* SiO2-K2O-B2O3-Na2O glass (25.7 mol% K2O, 6.1 mol% B2O3 and 3.4 mol% Na2O, balance SiO2): ML-r²SCAN+rVV10 (remark: a learned potential made the glass) E_form -2.71 eV/atom
* Zr6CoAl2 (space group P-62m): ML-DFT-PBEsol E_f -0.36 eV/atom
* Zr4RhAg (space group P4/mmm): ML-DFT-r2SCAN shear modulus of elasticity 47.6 GPa
* (10-10) AcPt2In surface (space group P6_3/mmc): ML-DFT-r2SCAN specific surface energy 1.10 J/m²
* Cr2PbGe3 (space group Pmmn): ML-DFT-PBEsol resistivity ρ at 300 K 77 μΩ·cm
* La3Pt8Al (space group R3m): ML-DFT-r2SCAN estimated E_g 0.00 eV
* Zr3CoN (space group Cmcm), migration of the nitrogen vacancy, path: the easiest: ML-r²SCAN on a learned potential's paths migration energy 2.70 eV
* 4H-SiC–a-Si0.8Er0.2O0.76N0.76 interface: ML-r²SCAN with hybrid band edges (remark: a learned potential made the glass; this method failed a lab check; 4f levels left out) conduction-band offset ΔE_c (barrier for electrons) 1.74 eV
* TbRu3Al2 (space group Imma): ML-DFT-r2SCAN E_f -0.52 eV/atom
* Sn0.76Si0.16Mg0.08O1.92 glass: ML-r²SCAN with HSE06's shift (remark: a learned potential made the glass; this method failed a lab check) estimated E_Tauc 2.66 eV
* (BF3)(PF3) (space group Pna21), F vacancy: ML-r²SCAN+rVV10 with HSE06 band edges (remark: further charges may be stable) (0/-) charge transition level above the VBM 5.16 eV
* interface of InGaAs (In fraction 0.875) with HgZnSe (Hg fraction 0.0625), strained to GaAs (001): ML-HSE06 + spin-orbit coupling (remark: this method failed a lab check) band offset VBM(first layer) − VBM(second layer) 1.07 eV
* Te82Ti18 glass: ML-r²SCAN+rVV10 (remark: a learned potential made the glass) elastic modulus 22.8 GPa
* CdZrTi2N2 (space group P6_3/mmc): ML-DFT-r2SCAN E_f -1.36 eV/atom
* ThAgPO (space group C2/m): ML-DFT-HSE06 high-frequency dielectric constant 10.6
* BaO (space group P63/mmc), interstitial H: an ML model of the study of a defect (r²SCAN, against HSE06's band edges) (remark: further charges may be stable) defect formation energy at mid-gap under the most favorable growth conditions 0.68 eV
* NaSr2IO6 (space group P2_1/c): ML-DFT-HSE06 estimated E_g 4.83 eV
* interface of MgS with AlP, strained to InP (001): ML-HSE06 + spin-orbit coupling (remark: this method failed a lab check) band offset CBM(second layer) − CBM(first layer) -0.79 eV
* Al2O3-MgO-La2O3-ZrO2 glass (22.4 mol% MgO, 9.5 mol% La2O3 and 5.2 mol% ZrO2, balance Al2O3): ML-r²SCAN+rVV10 (remark: a learned potential made the glass) E_form -3.29 eV/atom
* K2O-SiO2-Na2O glass (34.6 mol% K2O and 19.2 mol% Na2O, balance SiO2): ML-r²SCAN with HSE06's shift (remark: a learned potential made the glass; this method failed a lab check) estimated E_Tauc 4.48 eV
* La6Pd13Al4 (space group Im-3m): ML-DFT-r2SCAN E_f -0.90 eV/atom
* Hf34Sb6Se21Te39 glass: ML-r²SCAN+rVV10 (remark: a learned potential made the glass) ρ 7.99 g/cm3
* HgGdIO6 (space group P-31c): ML-DFT-r2SCAN hole eff. mass 2.69 m₀
* (130) Sc4ZnN2 surface (space group Cmcm): ML-DFT-r2SCAN workfunction 3.29 eV
* barium orthogermanate (space group P2_1/m), Ge(O) defect: ML-r²SCAN+rVV10 with HSE06 band edges (remark: further charges may be stable) (+/0) charge transition level above the VBM 3.07 eV
* SrNbVO6 (space group Pnc2), H(i) defect: ML-DFT-HSE06 (remark: further charges may be stable) (+/0) charge transition level above the VBM 2.74 eV
* Ca3Bi2Se2S4 (space group R-3m): ML-r²SCAN+rVV10 shear modulus of elasticity 26.4 GPa
* Ce$_{4}$H$_{8}$Se$_{2}$S (space group Cm, no. 8), Ce antisite on the H site: ML-DFT-HSE06 (remark: further charges may be stable) (0/-) charge transition level above the VBM 2.06 eV
* (100) CrHf3N3 surface (space group P4/mmm): ML-DFT-r2SCAN adsorption energy E_ads of H at the r2SCAN level -0.79 eV
* S41Sb21Te28Zn10 glass: ML-r²SCAN with HSE06's shift (remark: a learned potential made the glass; this method failed a lab check) estimated E_Tauc 0.93 eV
* SrGe2O4 (space group Cmmm): ML-DFT-r2SCAN E_f -2.01 eV/atom
* Ga2Te5(121) (I4/m)/Cu2CdSnTe4(101) (I-42m) heterointerface: ML-r²SCAN+rVV10 with HSE06 band edges band offset VBM(film) − VBM(substrate) -0.53 eV